Q: What does ML-r2SCAN+rVV10 give for NaScCdTe3 (space group Cmcm)?
A: The C66 is 15 GPa.

Task: estimate the ML-r2SCAN meta-GGA result for Sr2Os4Al3Zn (space group P-4m2).
Answer: C66 46 GPa

Task: estimate the ML-r2SCAN meta-GGA result for UTi3SnRu3Pt8 (space group I4/mmm).
Answer: C66 135 GPa

Q: What does ML-r2SCAN meta-GGA give for HgZnS2 (space group I-42d)?
A: The C66 is 34 GPa.

Q: What does ML-r2SCAN+rVV10 give for LaPSe4 (space group P-1)?
A: The C66 is 11 GPa.

Q: What does ML-r2SCAN meta-GGA give for Nb3V (space group Cm)?
A: The C66 is 33 GPa.

Q: What does ML-r2SCAN meta-GGA give for Nb3PdAu (space group I4mm)?
A: The C66 is 92 GPa.

Q: What does ML-r2SCAN+U give for Cu2Ta4O11 (space group P21/m)?
A: The C66 is 61 GPa.

Q: What does ML-r2SCAN meta-GGA give for BiZrTi2 (space group P4mm)?
A: The C66 is 66 GPa.

Task: estimate the ML-r2SCAN meta-GGA result for NdReAl4 (space group Pmma).
Answer: C66 89 GPa

Task: estimate the ML-r2SCAN meta-GGA result for TaAl2VAg2Ru3 (space group P4/mmm).
Answer: C66 87 GPa

Q: What does ML-r2SCAN meta-GGA give for Hf4RhGa3 (space group P4/mmm)?
A: The C66 is 69 GPa.

Q: What does ML-r2SCAN meta-GGA give for La2GaAg5 (space group Amm2)?
A: The C66 is 21 GPa.

Q: What does ML-r2SCAN meta-GGA give for ZrNb2Sb (space group Cmcm)?
A: The C66 is 43 GPa.

Q: What does ML-r2SCAN meta-GGA give for Pd4Te (space group P-42_1c)?
A: The C66 is 33 GPa.

Q: What does ML-r2SCAN meta-GGA give for Ti3Au2Al (space group P4/mmm)?
A: The C66 is 54 GPa.